| Formula | Space group | Case | Functional | Result |
|---|---|---|---|---|
| As2SO6 | P21212 | - | ML-r2SCAN | mean κ_lat at room temperature with no phonon–isotope scattering (r2SCAN phonon BTE) 1.20 W m-1 K-1 |
| Be4CuO5 | Imma, No. 74 | at 300 kelvin | ML-r2SCAN+U | lattice contribution to thermal conductivity in the isotopically pure limit 41 W m-1 K-1 |
| Hg3Fe4Ga8Sb12O3 | Pmc21, No. 26 | - | ML-r2SCAN | mean κ_lat at room temperature with no phonon–isotope scattering (r2SCAN phonon BTE) 1.46 W m-1 K-1 |
| PrSbO4 | Pbcn, No. 60 | - | ML-r2SCAN | mean κ_lat at room temperature with no phonon–isotope scattering (r2SCAN phonon BTE) 3.9 W m-1 K-1 |